# Machine-learning estimates for known or invented materials

Compound; Space group; Case; Theory; Result
ferric fluoride; No. 62; at 300 K; ML-r²SCAN; isotopically pure lattice thermal conductivity 5.1 W/(m K)
ordered Cs0.75Rb0.25Sn0.5Si0.5; No. 112; temperature: 300; ML-r²SCAN; mean lattice thermal conductivity with one isotope of each element at 300 K by the Boltzmann equation in r2SCAN 0.240 W/(m K)
Sr2PdSn2O8; No. 12; at 300 K; ML-r²SCAN; isotopically pure lattice thermal conductivity 10.6 W/(m K)
RbLiZn3O4; No. 8; -; ML-r²SCAN; mean lattice thermal conductivity with one isotope of each element at 300 K by the Boltzmann equation in r2SCAN 4.2 W/(m K)
ordered Rb0.5K0.5PbSb; No. 156; temperature: 300; ML-r²SCAN+rVV10; mean lattice thermal conductivity with one isotope of each element at 300 K by the Boltzmann equation in r2SCAN 1.14 W/(m K)
Mg3Zn4BiAsS7; No. 4; -; ML-r²SCAN; mean lattice thermal conductivity with one isotope of each element at 300 K by the Boltzmann equation in r2SCAN 5.6 W/(m K)
Na2HfInCuP6; F222; at 300 K; ML-r²SCAN+rVV10; isotopically pure lattice thermal conductivity 1.71 W/(m K)
Al2OTe2; No. 62; at 300 K; ML-r²SCAN; isotopically pure lattice thermal conductivity 4.8 W/(m K)
GdIn2O4; P31m; at 300 K; ML-r²SCAN; isotopically pure lattice thermal conductivity 6.3 W/(m K)
LiGd2OsO6; No. 14; at 300 K; ML-r²SCAN; isotopically pure lattice thermal conductivity 3.6 W/(m K)
CaHgTe2; Cm; at 300 K; ML-r²SCAN+rVV10; isotopically pure lattice thermal conductivity 0.49 W/(m K)
monoclinic C3S; No. 8; at 300 K; ML-r²SCAN; isotopically pure lattice thermal conductivity 2.58 W/(m K)
Pb2YSbO6; No. 15; at 300 K; ML-r²SCAN; isotopically pure lattice thermal conductivity 1.37 W/(m K)
Ni3SnAs8O24; C2/m; at 300 K; ML-r²SCAN; isotopically pure lattice thermal conductivity 12.9 W/(m K)
Ba2GdSbO6; No. 148; at 300 K; ML-r²SCAN; isotopically pure lattice thermal conductivity 1.62 W/(m K)
Na2AlCd3AuS6; I-4; temperature: 300; ML-r²SCAN; mean lattice thermal conductivity with one isotope of each element at 300 K by the Boltzmann equation in r2SCAN 0.43 W/(m K)